Neural-network predictions

compound, symmetry, method, resistivity–mean free path product along the worst axis [×10⁻¹⁶ Ω m²]
NiMn₄Ge₂, "R-3m, #166", ML-r2SCAN, 25.9
Y₆IrTi₅, "Immm, #71", ML-r2SCAN, 61
FeLa₆Al, "R-3m, #166", ML-r2SCAN, 29.8
Ti₁₀Si₃Sb₃, "P-62m, #189", ML-r2SCAN, 33.5
Mg₃Rh₂Ga₉, "Immm, #71", ML-r2SCAN, 24.1
Zr₁₆Sc₁₂AlB₃, "Pmma, #51", ML-r2SCAN, 55
Ag5Zn3, Cmmm, ML-r2SCAN, 9.9
Rh3InSn, R-3m, ML-r2SCAN, 25.2
Mg₄LiGe, "P4/mmm, #123", ML-r2SCAN, 23.4
Ir₇Zn₅B₃, "Pmma, #51", ML-r2SCAN, 38.8
Ce4I2Br3Cl, P-6, ML-r²SCAN+rVV10, 277
LaMn₂SnSr, "P4/nmm, #129", ML-r2SCAN, 172
ZrCu₈Si₃, "R3m, #160", ML-r2SCAN, 24.7
ZnSn2Sb3, P-4m2, ML-r²SCAN+rVV10, 38.2
Ti7Si3AsP10, P4/nmm, ML-r2SCAN, 76
Au₈CoSn₂, "C2/m, #12", ML-r2SCAN, 21.2